Estimated by a model fitted to DFT

1. cubic columbium in Im-3m, B hopping between interstitial positions, bcc: ML-estimated DFT-r2SCAN migration barrier 0.96 eV
2. trigonal germanium(IV) oxide in P3_121, As hopping between interstitial positions, α-quartz, charge state +1: surrogate DFT-r2SCAN migration barrier 0.92 eV
3. GaP in F-43m, La migration by the interstitial mechanism, zinc-blende, charge +3: ML-predicted DFT-r2SCAN migration barrier 1.48 eV
4. cubic zinc telluride in F-43m, Zr hopping between interstitial positions, zinc-blende, charge state +2: ML-estimated DFT-HSE06 migration barrier 1.58 eV
5. NiSi2 in Fm-3m, F migration by the vacancy mechanism, fluorite-type, on Si's site, paired with a vacancy of Si: estimated DFT-r2SCAN migration barrier 1.53 eV
6. CoSi2 in Fm-3m, Zn migration by the vacancy mechanism, fluorite-type, on Si's site, paired with a vacancy of Si: surrogate DFT-r2SCAN migration barrier 1.79 eV
7. monoclinic hafnium(IV) oxide in P2_1/c, N hopping between interstitial positions, monoclinic, charge state +3: surrogate DFT-r2SCAN migration barrier 1.91 eV
8. cubic SiGe in F-43m, Ni hopping between interstitial positions, ordered zinc-blende, charge state 0: ML-estimated DFT-r2SCAN migration barrier 0.57 eV
9. cubic gallium monoarsenide in F-43m, Bi hopping between interstitial positions, zinc-blende, charge state +3: ML-predicted DFT-r2SCAN migration barrier 1.49 eV
10. hexagonal tantalum(III) nitride in P-6m2, V_N-mediated In_N diffusion, WC-type: surrogate DFT-r2SCAN migration barrier 5.43 eV
11. tetragonal titanium(IV) oxide in P4_2/mnm, Mn hopping between interstitial positions, rutile, charge state +3: ML-estimated DFT-HSE06 migration barrier 1.04 eV
12. cubic calcium difluoride in Fm-3m, Nb hopping between interstitial positions, fluorite-type, charge state +3: estimated DFT-HSE06 migration barrier 2.32 eV
13. tetragonal tin(IV) oxide in P4_2/mnm, Pt hopping between interstitial positions, rutile, charge state +1: ML-predicted DFT-r2SCAN migration barrier 0.64 eV
14. hexagonal tungsten(IV) sulfide in P6_3/mmc, Hf hopping between interstitial positions, bulk 2H, charge state +4: surrogate DFT-r2SCAN migration barrier 1.49 eV
15. cubic zinc monoselenide in F-43m, Fe hopping between interstitial positions, zinc-blende, charge state +1: ML-predicted DFT-HSE06 migration barrier 0.38 eV
16. cubic gallium(III) antimonide in F-43m, Mn hopping between interstitial positions, zinc-blende, charge state 0: ML-estimated DFT-HSE06 migration barrier 0.31 eV
17. monoclinic aluminum(III) oxide in C2/m, Sb hopping between interstitial positions, θ-phase, charge state +3: ML-predicted DFT-r2SCAN migration barrier 1.44 eV
18. tetragonal tin(II) oxide in P4/nmm, W hopping between interstitial positions, tetragonal, charge state +2: ML-estimated DFT-r2SCAN migration barrier 1.07 eV
19. cubic indium monophosphide in F-43m, Nb hopping between interstitial positions, zinc-blende, charge state +3: ML-predicted DFT-r2SCAN migration barrier 1.58 eV
20. rhombohedral lanthanum aluminium oxide in R-3c, Zr hopping between interstitial positions, rhombohedral, charge state +4: surrogate DFT-r2SCAN migration barrier 2.86 eV
21. cubic metallic silver in Fm-3m, V_Ag-mediated Mg_Ag diffusion, fcc: ML-estimated DFT-r2SCAN migration barrier 0.56 eV
22. hexagonal carborundum in P6_3mc, Sn hopping between interstitial positions, 4H, charge state +4: estimated DFT-r2SCAN migration barrier 3.48 eV
23. trigonal lanthanum sesquioxide in P-3m1, P hopping between interstitial positions, hexagonal, charge state +1: estimated DFT-r2SCAN migration barrier 1.28 eV
24. tetragonal zirconium(IV) silicate in I4_1/amd, Fe hopping between interstitial positions, zircon-type, charge state +2: estimated DFT-r2SCAN migration barrier 0.42 eV
25. YF3 in Pnma, Lu migration by the interstitial mechanism, orthorhombic, charge +3: ML-DFT-HSE06 migration barrier 2.08 eV
26. MoS2 in P63/mmc, Ni migration by the interstitial mechanism, bulk 2H, charge +1: ML-predicted DFT-r2SCAN migration barrier 0.6 eV
27. orthorhombic titanium disilicide in Fddd, V_Si-mediated C_Si diffusion, C54: ML-estimated DFT-r2SCAN migration barrier 1.04 eV
28. tetragonal hafnium(IV) silicate in I4_1/amd, Ag hopping between interstitial positions, zircon-type, charge state +2: estimated DFT-r2SCAN migration barrier 0.27 eV
29. cubic boron nitride in F-43m, Ca hopping between interstitial positions, zinc-blende, charge state +2: estimated DFT-r2SCAN migration barrier 2 eV
30. tetragonal zirconium(IV) oxide in P4_2/nmc, Ar hopping between interstitial positions, tetragonal, charge state 0: estimated DFT-HSE06 migration barrier 1.26 eV
31. hexagonal beryllium monoxide in P6_3mc, Ta hopping between interstitial positions, wurtzite, charge state +2: ML-DFT-r2SCAN migration barrier 1.75 eV
32. cubic red copper oxide in Pn-3m, As hopping between interstitial positions, cuprite, charge state -1: ML-estimated DFT-r2SCAN migration barrier 0.57 eV